| formula | space group | theory | stiffness coefficient c$_{13}$ [GPa] |
|---|---|---|---|
| ScVN2 | P63/mmc | ML-r2SCAN | 123 |